Formula; Space group; System; Theory; Remark; Result
Fm-3m AgCl(100) on Im-3 IrAs3(110); -; -; ML-r²SCAN+rVV10 with HSE06 band edges; -; VBO (film relative to the substrate) -1.81 eV
orthorhombic Na7CaNp8O28; I212121; -; ML-r2SCAN meta-GGA; -; CBM effective mass 9.2 m_e
amorphous Si-Sb-Li (32 at.% Sb and 6 at.% Li, balance Si); -; -; ML-r²SCAN+rVV10; a learned potential made the glass; mass density ρ_m 4.19 g cm⁻³
YNi3 on AlN(000-1); -; -; ML-r²SCAN with HSE06 band edges; this method failed a lab check; n-type Schottky barrier height 2.53 eV
hexagonal RbTaW2Se6; P63/mcm; -; ML-r²SCAN+rVV10; -; predicted band gap 1.36 eV
monoclinic Li5NbO5; C2/m; (001) surface, from the bulk band edges; ML-HSE06 hybrid DFT; -; IP 5.27 eV
orthorhombic CdZnTeS; Pna21; -; ML-r2SCAN meta-GGA; -; G-modulus 21.6 GPa
Au(001) coating on BaWO4(101); -; -; ML-r²SCAN+rVV10; this method failed a lab check; ideal work of separation 0.48 J/m²
tetragonal C2H6BaF8O4; P4bm; paired F-on-O and O-on-F antisites, charge: 0; ML-r²SCAN+rVV10; -; defect formation energy E_form of a closely spaced antisite pair 0.49 eV
Si/Al0.6875Ga0.3125As0.6875Sb0.3125 heterostructure, pseudomorphic on Si0.1875Ge0.8125(001); -; -; ML-HSE06+SOC; this method failed a lab check; CBO (second layer relative to the first layer) 0.72 eV
cubic Nb3Rh3N; Fd-3m; (111) surface; ML-r2SCAN meta-GGA; -; r2SCAN-calculated hydrogen adsorption energy ΔE_H -1.02 eV
PtTe/1L MoSe2; -; -; ML-r²SCAN+rVV10; -; unrelaxed work of separation W_sep 0.33 J/m²
amorphous Te-As-S-Ge (42 at.% As, 10 at.% S and 3 at.% Ge, balance Te); -; -; ML-r²SCAN+D3; a learned potential made the glass; energy of formation 0.08 eV per atom
orthorhombic Ni5B16; Pmma; -; ML-GGA-PBEsol; -; incompressibility 256 GPa
WIr on ZnTe(001); -; -; ML-r2SCAN meta-GGA; -; interfacial energy 1.62 J/m²
MgZnC2N4; R3; -; ML-HSE06 hybrid DFT; -; predicted band gap 4.89 eV